Values estimated by a neural network:

[an ML model of a dielectric-dependent hybrid+SOC] YInO3/K0.5Na0.5SbO3 on NdScO3(001) (remark: this method failed a lab check): conduction band discontinuity ΔEc (positive if higher in the second layer) = -3.28 eV
[ML-r2SCAN+rVV10 with HSE06 band edges] Cmcm InBr(010) contacted by P-3m1 NiTe2(0001) (remark: this method failed a lab check): n-SBH = 1.17 eV
[ML-HSE] TlSb(SO4)2 [P-3]: predicted VBM–CBM gap = 5.13 eV
[ML-r2SCAN+rVV10] film of Cmcm BaPd(010) on Pnma TiSi(210) (remark: this method failed a lab check): work of separation (WoS) = 1.27 J m⁻²
[ML-r2SCAN+rVV10] film of P42/mnm ZnSb2O6(100) on Fddd RuAl2(111), fit 2 (remark: this method failed a lab check): work of separation (WoS) = 3.43 J m⁻²
[ML-r²SCAN] Ca3Pt4In4 [Immm]: unscreened plasma frequency = 4.10 eV
[ML-r2SCAN+rVV10 with HSE06 band edges] R-3m RbTmO2(0001) contacted by Cmcm Pd3Te2(010) (remark: this method failed a lab check; 4f levels left out): n-SBH = 4.37 eV
[ML-HSE06+SOC] InAlP (In content 6.25%)/Hg0.0625Zn0.5Cd0.4375S on a (001) GaAs0.375P0.625 substrate (remark: this method failed a lab check): conduction band discontinuity ΔEc (positive if higher in the second layer) = -0.25 eV